Properties predicted by machine learning for real and hypothetical materials.

Compound, Functional, Remark, Electron injection barrier [eV]
a-Hf0.9Si0.1O2/GaN gate stack, ML-r2SCAN with hybrid band edges, a learned potential made the glass; this method failed a lab check, 2.1
amorphous ScTaO4 on monolayer WS2, ML-r2SCAN with hybrid band edges, a learned potential made the glass; this method failed a lab check, 1.3
amorphous Ga2O3 on GaP, ML-r2SCAN with hybrid band edges, a learned potential made the glass; this method failed a lab check, -0.5
a-In2O3/ML WS2 gate stack, ML-r2SCAN with hybrid band edges, a learned potential made the glass; this method failed a lab check, -1.3
a-HfO1.71N0.19/Si gate stack, ML-r2SCAN with hybrid band edges, a learned potential made the glass; this method failed a lab check, 1.4
a-Zr0.8Y0.2O1.9/ML MoTe2 gate stack, ML-r2SCAN with hybrid band edges, a learned potential made the glass; this method failed a lab check, 1.7
a-Ti0.6B0.4O1.31N0.33/ML WS2 gate stack, ML-r2SCAN with hybrid band edges, a learned potential made the glass; this method failed a lab check, 0.3
a-Mg0.7Dy0.3O1.15/ML WS2 gate stack, ML-r2SCAN with hybrid band edges, a learned potential made the glass; this method failed a lab check; 4f levels left out, 2.8
a-Tm0.7Al0.3O1.5/GaN gate stack, ML-r2SCAN with hybrid band edges, a learned potential made the glass; this method failed a lab check; 4f levels left out, 1.7
a-Al0.5Be0.5O1.71N0.19/Si gate stack, ML-r2SCAN with hybrid band edges, a learned potential made the glass; this method failed a lab check, 1.7
a-MgSiO3/Si gate stack, ML-r2SCAN with hybrid band edges, a learned potential made the glass; this method failed a lab check, 2.2
a-Hf0.5Zr0.5O1.71N0.19/ML WS2 gate stack, ML-r2SCAN with hybrid band edges, a learned potential made the glass; this method failed a lab check, 1.5
amorphous Zr0.6Sc0.4O1.31N0.33 on 4H-SiC, ML-r2SCAN with hybrid band edges, a learned potential made the glass; this method failed a lab check, -0.1
a-Be0.8Si0.2O1.2/ML WS2 gate stack, ML-r2SCAN with hybrid band edges, a learned potential made the glass; this method failed a lab check, 3.1
a-Ge0.9N0.1O1.95/GaN gate stack, ML-r2SCAN with hybrid band edges, a learned potential made the glass; this method failed a lab check, 0.9
a-Ti0.9Ta0.1O1.76N0.2/ML WSe2 gate stack, ML-r2SCAN with hybrid band edges, a learned potential made the glass; this method failed a lab check, -0.4
a-SiO1.45P0.36/Ga2AsP gate stack, ML-r2SCAN with hybrid band edges, a learned potential made the glass; this method failed a lab check, 3.2
a-Y0.7Al0.3O1.09N0.27/GaSb gate stack, ML-r2SCAN with hybrid band edges, a learned potential made the glass; this method failed a lab check, 1.9
a-Hf0.7B0.3O1.85/4H-SiC gate stack, ML-r2SCAN with hybrid band edges, a learned potential made the glass; this method failed a lab check, 1.3
a-Al0.7Sc0.3O1.5/ML WSe2 gate stack, ML-r2SCAN with hybrid band edges, a learned potential made the glass; this method failed a lab check, 1.7
amorphous Mg0.8Hf0.2O1.2 on 4H-SiC, ML-r2SCAN with hybrid band edges, a learned potential made the glass; this method failed a lab check, 0.2
a-Si2Tm2S7/GaN gate stack, ML-r2SCAN with hybrid band edges, a learned potential made the glass; this method failed a lab check; 4f levels left out, 1.8
amorphous Al0.8Dy0.2S1.5 on GaN, ML-r2SCAN with hybrid band edges, a learned potential made the glass; this method failed a lab check; 4f levels left out, 1.8
a-La0.9Y0.1O1.09N0.27/GaN gate stack, ML-r2SCAN with hybrid band edges, a learned potential made the glass; this method failed a lab check, 0.8
a-Ta2Zr2O9/Ge gate stack, ML-r2SCAN with hybrid band edges, a learned potential made the glass; this method failed a lab check, 1.9
amorphous Hf2Ta2O9 on InGaAs2, ML-r2SCAN with hybrid band edges, a learned potential made the glass; this method failed a lab check, 2.4
a-Ca0.6Hf0.4O1.4/ML WS2 gate stack, ML-r2SCAN with hybrid band edges, a learned potential made the glass; this method failed a lab check, 3.1
a-Sc0.6Mg0.4O1.3/Ge gate stack, ML-r2SCAN with hybrid band edges, a learned potential made the glass; this method failed a lab check, 2.7
a-Al0.6Si0.4O0.38N0.88/GaN gate stack, ML-r2SCAN with hybrid band edges, a learned potential made the glass; this method failed a lab check, 2.0
a-Tm0.9Zn0.1O1.45/GaN gate stack, ML-r2SCAN with hybrid band edges, a learned potential made the glass; this method failed a lab check; 4f levels left out, 1.2
a-B0.8Ba0.2O1.02N0.25/ML MoS2 gate stack, ML-r2SCAN with hybrid band edges, a learned potential made the glass; this method failed a lab check, 3.3
a-La0.7Al0.3O1.5/Si gate stack, ML-r2SCAN with hybrid band edges, a learned potential made the glass; this method failed a lab check, 2.0